Approximate values from a learned model for materials that may not exist (not simulated directly):

Bi15ScO24 [Pm] by ML-HSE06 -> predicted E_gap 2.69 eV
Ag2Cr2O7 [Fmm2] by ML-r²SCAN and HSE06 -> ε∞ 5.00
In2TaO5 [Cc], carriers: holes by ML-HSE06 with spin-orbit coupling where it matters, averaged at 300 K, over all directions -> avg. mh* at the HSE06 level 3.3 m₀
monoclinic zirconium chromium oxide (ZrCr2O8) [C2/m], Co at the Zr position, at the defect's most favorable μ limit by ML-r²SCAN+rVV10 with HSE06 band edges (remark: further charges may be stable) -> defect formation energy E^f for a mid-gap Fermi level 1.75 eV
amorphous Ti51Ni49 oxide by ML-r²SCAN+rVV10 (remark: a learned potential made the glass) -> formation energy per atom -2.65 eV atom⁻¹
amorphous S23Si25Te18P34 by ML-r²SCAN+rVV10 (remark: a learned potential made the glass) -> ρ 3.02 g/cm^3
rhombohedral intermetallic Sc2Zn3CuSn2 [R3m] by ML-HSE06 -> predicted E_gap 0.00 eV
orthorhombic bismuth scandium sulfide (BiSc6S4) [Cmcm] by ML-r²SCAN+rVV10 -> bare plasma frequency ωpl 2.35 eV